Surrogate-model predictions

Compound, Theory, Remark, Result
Na (110)–C54-structured TiSi2 (010) interface, ML-estimated r2SCAN+rVV10, "this method has passed no lab check, and failed one on pairs that react", separation work 1.19 J m⁻²
Ca(001) on LaGaO3(010) (orthorhombic perovskite structure), ML-estimated r2SCAN+rVV10, this method failed a lab check: a work of adhesion's change between two substrates, separation work 3.36 J m⁻²
cubic YPt2 (110)/cubic PrHg (110), ML-estimated r2SCAN+rVV10, -, ideal work of separation (W_sep) 2.82 J m⁻²
rhombohedral HgIn (11-20)/cubic Na (100), ML-estimated r2SCAN+rVV10, -, ideal work of separation (W_sep) 1.22 J m⁻²